Surrogate-model predictions for known or invented materials (not first-principles results).

ML-r2SCAN meta-GGA gives BaMg5Ga2 in Immm a bare plasma frequency ωpl of 4.13 eV.
ML-r2SCAN meta-GGA gives monoclinic Ga3Ge2 in P21/m, #11 a bare plasma frequency ωpl of 4.77 eV.
ML-r2SCAN meta-GGA gives HoPt2Ge2 in I4/mmm a bare plasma frequency ωpl of 5.28 eV.
ML-r2SCAN meta-GGA gives hexagonal Sc4SbTeSe2 in P-6c2, #188 a bare plasma frequency ωpl of 2.99 eV.
ML-r2SCAN meta-GGA predicts that monoclinic VCeB3 in P21/m, #11 has a bare plasma frequency ωpl of 2.33 eV.
ML-r2SCAN meta-GGA predicts that MgHfMn2 in P1 has a bare plasma frequency ωpl of 1.63 eV.
ML-r2SCAN meta-GGA gives Nb2Au3 in I4/mmm a bare plasma frequency ωpl of 5.21 eV.
ML-r2SCAN meta-GGA gives ZrTiBa4 in P4/mmm a bare plasma frequency ωpl of 1.89 eV.